{"compound": "YbF3", "space_group": "Pnma", "system": "(001) surface, from the bulk band edges", "method": "ML-r2SCAN", "ionization potential [eV]": 7.95}
{"compound": "orthorhombic Ca2CdTe3(110)", "space_group": "Pnma", "system": "from the bulk band edges", "method": "ML-r2SCAN+rVV10", "ionization potential [eV]": 5.19}
{"compound": "triclinic CaYV3O10(110)", "space_group": "P-1", "system": "from the bulk band edges", "method": "ML-r2SCAN", "ionization potential [eV]": 8.01}
{"compound": "triclinic Ag2Cr2O7(011)", "space_group": "P-1", "system": "from the bulk band edges", "method": "ML-r2SCAN", "ionization potential [eV]": 6.96}
{"compound": "trigonal CaMgAlCN(10-10)", "space_group": "P-31m", "system": "from the bulk band edges", "method": "ML-HSE06", "ionization potential [eV]": 2.90}
{"compound": "hexagonal SrP(21-31)", "space_group": "P-62m", "system": "from the bulk band edges", "method": "ML-r2SCAN", "ionization potential [eV]": 2.93}
{"compound": "orthorhombic CsPu2F7(010)", "space_group": "Cmmm", "system": "from the bulk band edges", "method": "ML-r2SCAN+U", "ionization potential [eV]": 4.07}
{"compound": "hexagonal Al2Ga5Co4O15F3(0001)", "space_group": "P6_3/m", "system": "from the bulk band edges", "method": "ML-HSE06", "ionization potential [eV]": 9.27}
{"compound": "orthorhombic TlSnGaS4(100)", "space_group": "Pna2_1", "system": "from the bulk band edges", "method": "ML-r2SCAN+rVV10", "ionization potential [eV]": 6.32}
{"compound": "triclinic ZnGaGeAs3(02-1)", "space_group": "P-1", "system": "from the bulk band edges", "method": "ML-HSE06", "ionization potential [eV]": 5.14}
{"compound": "KInOS", "space_group": "I212121", "system": "(012) surface, from the bulk band edges", "method": "ML-HSE06", "ionization potential [eV]": 5.73}
{"compound": "rhombohedral Ba2Ca7Tl2SO11(3-2-12)", "space_group": "R-3", "system": "from the bulk band edges", "method": "ML-r2SCAN", "ionization potential [eV]": 4.11}
{"compound": "hexagonal PrH3(10-10)", "space_group": "P6_3cm", "system": "from the bulk band edges", "method": "ML-HSE06", "remark": "4f levels left out", "ionization potential [eV]": 2.97}
{"compound": "monoclinic V2O5(111)", "space_group": "C2/c", "system": "from the bulk band edges", "method": "ML-HSE06", "ionization potential [eV]": 8.71}
{"compound": "monoclinic CuP4N2F4Cl2(100)", "space_group": "C2/m", "system": "from the bulk band edges", "method": "ML-HSE06", "ionization potential [eV]": 7.22}
{"compound": "orthorhombic RbSeCN(010)", "space_group": "Pnma", "system": "from the bulk band edges", "method": "ML-r2SCAN+rVV10", "ionization potential [eV]": 5.49}